# Properties predicted by machine learning for known or invented materials

At the ML-DFT-r2SCAN level, the (001) tetragonal As4 Cu3 Fe4 Ni21 surface (P4/mmm, #123) shows a surface energy of 1.04 J/m2.

At the ML-r²SCAN+rVV10 level, the (010) orthorhombic ordered Cd0.2Mg0.8S surface (Cmc2_1, #36) shows a surface energy of 0.68 J/m2.

At the ML-DFT-r2SCAN level, the (02-21) rhombohedral Cu1 In8 Pt4 Rh1 surface (R-3m, #166) shows a surface energy of 1.00 J/m2.

According to ML-DFT-r2SCAN, the (10-12) surface of Hf2RhGe3 (P3m1) has a surface energy of 1.30 J/m2.

At the ML-DFT-r2SCAN level, the (101) tetragonal Ru5 Si3 surface (I4/mcm, #140) shows a surface energy of 2.19 J/m2.

At the ML-DFT-PBEsol level, the (10-12) hexagonal N1 Zr1 surface (P6_3/mmc, #194) shows a surface energy of 2.22 J/m2.

According to ML-DFT-r2SCAN, the (101) tetragonal Bi1 Br1 Cl5 Cs2 surface (I4_1/amd, #141) has a surface energy of 0.11 J/m2.

According to ML-r²SCAN+rVV10, the (001) triclinic (PH4)Cl·3HF surface (P1, #1) has a surface energy of 0.12 J/m2.